Surrogate-model predictions

formula & symmetry & system & theory & pair binding energy (positive if bound) for ($\mathrm{Mn_{i}}$-$\mathrm{N_{i}}$)$^{••••}$ formed from $\mathrm{Mn_{i}}^{••}$ + $\mathrm{N_{i}}^{••}$ [eV] \\
\hline
monoclinic HfO2 & P21/c & interstitial Mn next to interstitial N & surrogate hybrid DFT (HSE06) & -0.08 \\